Predictions of a model fitted to DFT for real and hypothetical materials.

V(110)/C-ended WC(0001) (tungsten carbide structure) was studied in ML-r²SCAN+rVV10 (remark: this method failed a lab check), where its separation work equals 6.59 J/m2.

Within ML-r²SCAN with hybrid band edges, an InAlAs₂ channel with an a-Sc₂Si₂O₇ dielectric (remark: a learned potential made the glass; this method failed a lab check) is found to have a conduction band offset (Sc₂Si₂O₇ relative to InAlAs₂) of 2.47 eV.

Ba0.5Ca0.5HfO3/KTaO3 on NdScO3(001) was studied in an ML model of a dielectric-dependent hybrid + spin-orbit coupling (remark: this method failed a lab check), where its band offset CBM(KTaO₃) − CBM(Ba₀.₅Ca₀.₅HfO₃) equals -2.02 eV.

The (213) surface of Cu2ZnS6 [Pnnm] was studied in ML-r²SCAN+rVV10, where its surface formation energy equals 0.54 J/m2.

Within ML-r²SCAN, Pd3BeZn2 [P4/mmm] is found to have a G-modulus of 62 GPa.

Within ML-HSE06, monoclinic Rb₆Ba₂Mn₈O₂₁ [P2₁/c, monoclinic] is found to have an optical permittivity ε_opt of 3.71.

Within ML-r²SCAN with HSE06's shift, a-Ge₃₅As₂₉Se₃₆ (remark: a learned potential made the glass; this method failed a lab check) is found to have an estimated Tauc gap energy ET of 0.88 eV.

the CoSn₂/β-Ga₂O₃(100) metal-semiconductor junction was studied in ML-r²SCAN, where its interfacial energy σ equals 1.03 J/m2.

Zn2(PO4)F [C2/c] was studied in ML-r²SCAN, where its mh equals 2.66 mₑ.

P63/mmc V2AlC(0001) on Pm-3m Ni3Si(100), fit 4 was studied in ML-r²SCAN+rVV10 (remark: this method failed a lab check), where its ideal work of separation (W_sep) equals 5.94 J/m2.

The (10-11) surface of CsRbSb2Te4 [P-3m1] was studied in ML-r²SCAN+rVV10, where its surface formation energy equals 0.29 J/m2.

Within ML-r²SCAN, the (100) surface of SiNi6Al [Fm-3m] is found to have a surface formation energy of 2.48 J/m2.

orthorhombic Rb₂La₉Si₄Ni₆Ge₉ [Cmcm, orthorhombic] was studied in ML-PBEsol, where its estimated electronic band gap equals 0.00 eV.

Within ML-r²SCAN+rVV10, Tm11S14 [P-1] is found to have an electron effective mass of 0.57 mₑ.

Within ML-PBEsol, hexagonal K₂Mn₇Ge₁₀Pt₃ [P6₃/mmc, hexagonal] is found to have a ρ(300 K) of 81 μΩ cm.

The (1-10) surface of In2IrO5 [P-1] was studied in ML-r²SCAN, where its surface formation energy equals 1.16 J/m2.

Within ML-HSE06, F on S's site in Cd4Te3S [R3m] (remark: further charges may be stable) is found to have a (+/0) defect level above the top of the valence band of 1.05 eV.

Within ML-r²SCAN, the PtSn₄/diamond(111) metal-semiconductor junction is found to have an interfacial energy σ of 3.59 J/m2.

bilayer NbTe2Br2 was studied in ML-r²SCAN+rVV10 (remark: this method failed a lab check), where its work of adhesion (Wad) equals 0.239 J/m2.

Within ML-r²SCAN, hexagonal Al₂CuC [P6₃/mmc, hexagonal] is found to have a ΔHf of -0.06 eV/atom.

Within an ML model of the study of a defect (r²SCAN+rVV10, against HSE06's band edges), a H interstitial defect (Hᵢ) in orthorhombic Ag₂GeSe₂S [Cmc2₁, orthorhombic] (remark: further charges may be stable) is found to have a defect formation enthalpy at mid-gap EF under the growth conditions most favourable to the defect of 1.15 eV.

Within an ML model of a learned potential, a-Al₀.₅₅Si₀.₄₁La₀.₀₄O₁.₀₉₇N₀.₄₀₆ is found to have a mass density ρm of 3.02 g/cm³.

Within ML-r²SCAN+rVV10, H2Si2O3 [Ccc2] (remark: without LO-TO splitting) is found to have a highest phonon wavenumber at q = 0 (without LO–TO splitting) of 2362 1/cm.

Within ML-HSE06 + spin-orbit coupling, the In₀.₁₂₅Al₀.₈₇₅As₀.₆₈₇₅P₀.₃₁₂₅/Al₀.₅₆₂₅Ga₀.₄₃₇₅As heterojunction, strained to In₀.₁₈₇₅Al₀.₀₆₂₅Ga₀.₇₅As (001) (remark: this method failed a lab check) is found to have a band offset VBM(In₀.₁₂₅Al₀.₈₇₅As₀.₆₈₇₅P₀.₃₁₂₅) − VBM(Al₀.₅₆₂₅Ga₀.₄₃₇₅As) of -0.28 eV.